These calculated values have been blurred a little, so none is exact

| crystal | symmetry | case | method | remark | result |
|---|---|---|---|---|---|
| α-Al2O3 | - | N at an O site | approximate HSE06 | N_O(+4) may not be converged | location of ε(+4/+3) above the valence band edge -0.16 eV |
| monoclinic HfO2 | - | Ti_Hf-N_i complex | approximate HSE06 | Ti_Hf–N_i(-3) can rearrange into a lower defect; Ti_Hf–N_i can rearrange into a lower defect | -1/-3 level, VBM-referenced 3.39 eV |
| silicon | - | Al at a site normally held by Si as a nearest neighbour of a single O interstitial | approximate HSE06 | - | binding energy (positive if they attract) (Al_Si(-1) + O_i(0) → Al_Si–O_i(-1)) -0.25 eV |
| c-BN | - | Si on B's site next to a vacancy of N | approximate HSE06 | v_N can rearrange into a lower defect | binding energy (positive if they attract) (Si_B(+1) + v_N(+1) → Si_B–v_N(+2)) -0.04 eV |
| crystalline InGaZnO4, with Ga and Zn ordered in rows | - | nearest-neighbour pair of Li on the Zn sublattice and one F atom in place of a host O atom | approximate HSE06 | - | neutral complex dissociation energy 2.87 eV |
| zinc-blende GaAs | - | Cu on the Ga sublattice and one N atom in place of a host As atom side by side | approximate HSE06 | - | 0/-1 level relative to the VBM -0.37 eV |
| wurtzite AlN | - | B on Al's site next to a vacancy of Al | approximate HSE06 | B_Al–v_Al can rearrange into a lower defect; v_Al can rearrange into a lower defect | complex binding energy, B_Al(0) + v_Al(-3) → B_Al–v_Al(-3) 0.18 eV |
| wurtzite GaN | - | Fe on Ga's site next to interstitial Li | approximate HSE06 | - | ε(+1/0) − E_V 2.08 eV |
| rutile GeO2 | - | nearest-neighbor pair of a V_Ge vacancy and F substituting for O | approximate HSE06 | the host may rearrange around F_O–v_Ge(0); F_O–v_Ge can rearrange into a lower defect | ε(0/-2) − E_V 0.9 eV |
| 4H-SiC | - | boron at a carbon site next to fluorine substituting for carbon | approximate HSE06 | - | (+2/0) level measured from the valence band maximum 1.64 eV |
| C | Fd-3m | Li migration by the interstitial mechanism, diamond-cubic, charge +1 | approximate r2SCAN | - | long-range migration barrier (in all three dimensions) 2.16 eV |
| monoclinic ZrO2 | P21/c | N_O substitution paired with Y at a Zr site | approximate HSE06 | - | fixed-charge binding energy (q = +1) 0.56 eV |
| hafnon (HfSiO4) | - | complex of a Ti_Hf substitution and a vacancy on the O site | approximate HSE06 | - | binding energy (positive if they attract) (between neutral defects) 0.7 eV |
| HfZrO4 | Pc | Al substituting for Zr and Al at a site normally held by Zr side by side, an ordered alloy | approximate HSE06 | the host may rearrange around Al_Zr–Al_Zr(0) | 0/-2 level relative to the VBM 1.66 eV |
| ZrSiO4 | I41/amd | nearest-neighbour configuration of the Y_Zr substitutional defect and a single Y atom replacing Zr | approximate HSE06 | - | fixed-charge binding energy (q = 0) 0.28 eV |
| beta-Si3N4 | P63/m | B on the Si sublattice immediately neighbouring Si substituting for N | approximate HSE06 | B_Si–Si_N(0) can rearrange into a lower defect; B_Si–Si_N can rearrange into a lower defect | binding energy (positive if they attract) (B_Si(-1) + Si_N(+1) → B_Si–Si_N(0)) 1.52 eV |
| α-quartz SiO2 | P3221 | Ge_Si-Mg_Si pair | approximate HSE06 | the host may rearrange around Ge_Si–Mg_Si(+1) | transition level above valence band (+1/0) 1.51 eV |
| zinc-blende AlAs | - | diffusing Ta interstitials in the +2 charge state, unpaired electrons: 3 | approximate r2SCAN | If the spin changes on the way, to 1 unpaired electrons, the barrier in r2SCAN could be as low as 2.27 eV; If the spin changes on the way, to 1 unpaired electrons, the barrier in HSE06 could be as low as 2.34 eV | migration barrier (in all three dimensions) 2.74 eV |
| β-Ga2O3 | C2/m | nearest-neighbor pair of an O_i interstitial and Ge substituting for Ga | approximate HSE06 | - | binding energy (positive if they attract) (between neutral defects) 1.01 eV |
| rock-salt MgO | - | nearest-neighbor pair of a missing oxygen atom and boron substituting for magnesium | approximate HSE06 | B_Mg–v_O can rearrange into a lower defect | transition level below conduction band (+2/+1) 2.79 eV |
| orthorhombic Si2N2O | - | Cu interstitial, q = 0, unpaired electrons: 1 | approximate r2SCAN | - | energy barrier for diffusion (excluding formation) (along [0 0 1]) 0.83 eV |
| 2H-WSe2 | - | empty W lattice site next to the Cl_Se substitutional defect | approximate HSE06 | - | thermodynamic -1/-2 level above the valence band 0.73 eV |